# Values estimated by a neural network for materials that may not exist

* bcc V, dilute solid solution of titanium: ML-r2SCAN meta-GGA solution energy relative to the elemental solute 0.38 eV